Machine-learning estimates for known or invented materials (not first-principles results).

When a CrB-type TaB(111)/cubic ZnS(110) junction is calculated with ML-r2SCAN+rVV10 (remark: this method failed a lab check), the work of separation is 1.69 J/m2.

When orthorhombic Sc3Mn2NbRu3 (space group Imma, no. 74) is calculated with ML-r2SCAN, the B0 is 137 GPa.

We ran ML-r2SCAN+rVV10 with HSE06 band edges on tetragonal Bi2OS2(001) contacted by fcc Rh(111) (remark: this method failed a lab check) and found that its electron barrier height is -0.25 eV.

When tetragonal Cu2MgZrSe4 (space group I-42m, no. 121) is calculated with ML-r2SCAN and r2SCAN+rVV10, the optical permittivity ε_opt is 7.51.

When monoclinic Ho4CdS7 (space group Cm, no. 8) (for T = 300 K) is calculated with ML-r2SCAN+rVV10, the isotopically pure lattice thermal conductivity is 1.33 W/m-K.

When HgCa2ZnSe4 (space group R-3) (temperature: 300) is calculated with ML-r2SCAN+rVV10, the Tr(κL)/3 of the isotopically pure material at room temperature (BTE, r2SCAN functional) is 0.92 W/m-K.

We ran ML-r2SCAN on a learned potential's paths on Li migration by the interstitial mechanism in Li2MgGeSe4 (space group I-42m) (charge: 1, path: the easiest) and found that its diffusion energy barrier is 0.41 eV.

We ran ML-r2SCAN on a neutral Ba vacancy in BaLa2ZnS5 (space group I4/mcm) (Ba-rich) and found that its defect formation energy is 7.32 eV.

When a tetragonal V2CuSbTe4(102) slab (space group I-42m, no. 121) is calculated with ML-r2SCAN, the work function φ is 4.86 eV.

When rhombohedral BaCa2Zn2Si2 (space group R-3m, no. 166) is calculated with ML-r2SCAN, the predicted bandgap is 0.00 eV.

We ran ML-r2SCAN on the (112) surface of Y3Pt4Al7 (space group C2/m) and found that its fluorine adsorption energy calculated with the r²SCAN functional is -2.40 eV.

We ran ML-r2SCAN on dilute-limit Ti incorporation in bcc Cr and found that its solution enthalpy referenced to the pure solute element is 0.39 eV.